{"formula": "Ba2SF2", "sg": "P-3m1", "xc": "ML-r2SCAN and HSE06", "static dielectric constant": 9.9}
{"formula": "TiCa2O4", "sg": "I4/mmm", "xc": "ML-PBEsol+U", "static dielectric constant": 98}
{"formula": "GaSO4Cl", "sg": "C2/c", "xc": "ML-r²SCAN", "static dielectric constant": 7.0}
{"formula": "SnZn2GeSb4", "sg": "I-4", "xc": "ML-r2SCANh", "static dielectric constant": 16.9}
{"formula": "BeCdSn2P4", "sg": "I-4", "xc": "ML-r2SCAN and r2SCAN+rVV10", "static dielectric constant": 12.6}
{"formula": "Na8Gd3PO12", "sg": "Ama2", "xc": "ML-r2SCAN+U, with HSE06's ε∞", "static dielectric constant": 11.3}
{"formula": "Cd4CsP3", "sg": "P4/mmm", "xc": "ML-r2SCAN and r2SCAN+rVV10", "static dielectric constant": 20.4}
{"formula": "TiRaN2", "sg": "Cmce", "xc": "ML-r2SCANh", "static dielectric constant": 20.9}
{"formula": "Li2SO4", "sg": "R-3", "xc": "ML-r²SCAN", "static dielectric constant": 4.46}
{"formula": "Bi6Al6Sr7S2O31", "sg": "R32", "xc": "ML-HSE", "static dielectric constant": 17.5}
{"formula": "LaLiSr5Po2Te5", "sg": "Pnnm", "xc": "ML-r2SCAN and r2SCAN+rVV10", "static dielectric constant": 12.0}
{"formula": "HfSbMoO6", "sg": "C2", "xc": "ML-r2SCAN+U and HSE06", "static dielectric constant": 19.7}
{"formula": "Li2MgC2O6", "sg": "R-3", "xc": "ML-r²SCAN", "static dielectric constant": 6.7}
{"formula": "Ca2H3B5O11", "sg": "C2", "xc": "ML-r²SCAN", "static dielectric constant": 7.9}
{"formula": "CuAsS2", "sg": "I-42d", "xc": "ML-r²SCAN", "static dielectric constant": 16.0}
{"formula": "C11H7O3Re", "sg": "P-1", "xc": "ML-HSE", "static dielectric constant": 3.92}
{"formula": "Ga5Y3S3O9", "sg": "Pm", "xc": "ML-r²SCAN", "static dielectric constant": 12.2}
{"formula": "Ga4MnCaO8", "sg": "P-1", "xc": "ML-r2SCAN+U and HSE06", "static dielectric constant": 9.6}
{"formula": "CoZnP2O7", "sg": "P1", "xc": "ML-PBEsol+U", "static dielectric constant": 8.8}
{"formula": "CaP4O9", "sg": "P4/n", "xc": "ML-r2SCAN+U, with HSE06's ε∞", "static dielectric constant": 6.7}
{"formula": "AlInCdS4", "sg": "I-4", "xc": "ML-r2SCAN and r2SCAN+rVV10", "static dielectric constant": 8.2}
{"formula": "K6HBr3Cl2", "sg": "C2/m", "xc": "ML-r2SCAN and r2SCAN+rVV10", "static dielectric constant": 5.14}
{"formula": "CaGdCdCuO7", "sg": "Pmm2", "xc": "ML-r²SCAN", "static dielectric constant": 16.0}
{"formula": "LaFeCl6", "sg": "R-3", "xc": "ML-r2SCAN+U and HSE06", "static dielectric constant": 9.8}